Machine-learning estimates, not calculations

La(111) on SiO2(101) (α-cristobalite structure) by ML-r2SCAN+rVV10 (remark: this method failed a lab check: a work of adhesion's change between two substrates) -> interface separation energy 0.34 J/m²
niobium gallium carbide (0001) [P6_3/mmc]/Cr5B3(101) [I4/mcm] junction by ML-r2SCAN+rVV10 -> work of separation per unit area 5.65 J/m²
lanthanum(001)/TiSi-ended pentatitanium trisilicide (10−11) by ML-r2SCAN+rVV10 (remark: this method has passed no lab check, and failed one on pairs that react) -> interface separation energy 2.62 J/m²
I4/mmm Sr2ZnN2(001) on R-3c NdAlO3(01-12) by ML-r2SCAN+rVV10 -> work of separation per unit area 1.35 J/m²
chromium tetraboride (101) [Pnnm]/barium titanate (100) [P4mm] junction by ML-r2SCAN+rVV10 (remark: this method failed a lab check: work of separation) -> work of separation per unit area 1.83 J/m²
R-3m BaNiF6(11-20) on C2/c LuNbO4(110) by ML-r2SCAN+rVV10 -> work of separation per unit area 0.86 J/m²
Nb5Ge3(110) [I4/mcm]/nickel carbide (01-12) [R-3c] junction by ML-r2SCAN+rVV10 -> work of separation per unit area 4.46 J/m²
vanadium(110)/B-ended scandium diboride (11−21) by ML-r2SCAN+rVV10 (remark: this method has passed no lab check, and failed one on pairs that react) -> interface separation energy 5.3 J/m²
rhodium(001)/cadmium fluoride (110) by ML-r2SCAN+rVV10 (remark: this method failed a lab check: a work of adhesion's change between two substrates) -> interface separation energy 1.42 J/m²
Fm-3m Al(111) on Cmc21 MoP2(111) by ML-r2SCAN+rVV10 -> work of separation per unit area 2.1 J/m²
YPt2(111) [Fd-3m]/ditantalum nitride (11-2-1) [P-31m] junction by ML-r2SCAN+rVV10 -> work of separation per unit area 3.95 J/m²
beryllium selenide (110) [F-43m]/copper zinc germanium sulfide (110) [I-42m] junction by ML-r2SCAN+rVV10 -> work of separation per unit area 0.74 J/m²
cobalt(111) [Fm-3m]/YCo5(10-10) [P6/mmm] junction by ML-r2SCAN+rVV10 -> work of separation per unit area 3.91 J/m²
copper germanium telluride (010) [Imm2]/silica(100) [P4_12_12] junction by ML-r2SCAN+rVV10 (remark: this method failed a lab check: work of separation) -> work of separation per unit area 1.19 J/m²
yttrium monosilicide (111) [Cmcm]/indium disilicate (010) [C2/m] junction by ML-r2SCAN+rVV10 (remark: this method failed a lab check: work of separation) -> work of separation per unit area 2.13 J/m²
zirconium disilicide (021) [Cmcm]/platinum(110) [Fm-3m] junction by ML-r2SCAN+rVV10 -> work of separation per unit area 4.98 J/m²
P21/m Nb2Se3(10-1) on P4/mmm MnPd(110) by ML-r2SCAN+rVV10 -> work of separation per unit area 1.38 J/m²
barium hexafluorotitanate (01-12) [R-3m]/barium telluride (100) [Fm-3m] junction by ML-r2SCAN+rVV10 -> work of separation per unit area 0.4 J/m²
niobium nitride (100) [Fm-3m]/tantalum nitride (10-10) [P-6m2] junction by ML-r2SCAN+rVV10 -> work of separation per unit area 2.08 J/m²
CoPt(001) [P4/mmm]/indium phosphide (100) [F-43m] junction by ML-r2SCAN+rVV10 (remark: this method failed a lab check: work of separation) -> work of separation per unit area 3.39 J/m²
P63/mmc Zr2InN(0001) on C2/c Cu6Sn5(110) by ML-r2SCAN+rVV10 -> work of separation per unit area 3.29 J/m²
cobalt(0001) [P6_3/mmc]/lithium bromide (100) [Fm-3m] junction by ML-r2SCAN+rVV10 (remark: this method failed a lab check: work of separation) -> work of separation per unit area 0.39 J/m²
platinum diarsenide (100) [Pa-3]/ruthenium diphosphide (101) [Pnnm] junction by ML-r2SCAN+rVV10 -> work of separation per unit area 3.03 J/m²
Hf3AlN(001) [Cmcm]/nickel monosilicide (111) [Pnma] junction by ML-r2SCAN+rVV10 -> work of separation per unit area 4.64 J/m²
holmium monotelluride (100) [Fm-3m]/scandium niobate (110) [P2/c] junction by ML-r2SCAN+rVV10 (remark: this method failed a lab check: work of separation) -> work of separation per unit area 1.02 J/m²
V3Sb(100) [Pm-3n]/Nb3Al2C(100) [P4_132] junction by ML-r2SCAN+rVV10 -> work of separation per unit area 4.47 J/m²
Fd-3m YPt2(110) on Fd-3m Ge(110) by ML-r2SCAN+rVV10 (remark: this method failed a lab check: work of separation) -> work of separation per unit area 2.39 J/m²
iron platinum (101) [P4/mmm]/barium chloride (001) [Pnma] junction by ML-r2SCAN+rVV10 (remark: this method failed a lab check: work of separation) -> work of separation per unit area 0.62 J/m²
BaNb7O9(001) [P4/mmm]/tantalum hemicarbide (0001) [P-3m1] junction by ML-r2SCAN+rVV10 -> work of separation per unit area 2.07 J/m²
rubidium pentasulfide (001) [P2_12_12_1]/ruthenium diantimonide (101) [Pnnm] junction by ML-r2SCAN+rVV10 -> work of separation per unit area 0.93 J/m²
zirconia(100) [P4_2/nmc]/rubidium calcium fluoride (110) [Pm-3m] junction by ML-r2SCAN+rVV10 -> work of separation per unit area 1.56 J/m²
ditungsten carbide (101) [Pbcn]/hafnium disulfide (0001) [P-3m1] junction by ML-r2SCAN+rVV10 (remark: this method failed a lab check: work of separation) -> work of separation per unit area 1.73 J/m²